compound  symmetry  method  electron density of states mass [m_e]
Cs15Sm5Al10Se12O18  P1, No. 1  ML-DFT (r2SCAN)  0.68